Neural-network predictions for known or invented materials (not simulated directly):

[ML-r2SCAN+U+rVV10] copper(II) metaborate [Pc]: formation enthalpy = -2.1 eV/atom